Estimated by a model fitted to DFT

We ran surrogate r2SCAN+rVV10 on PtCoO2 (11-20) [R-3m] with a Ru2B3 (10-10) [P6_3/mmc] overlayer and found that its work of separation (WoS) is 3.03 J/m2.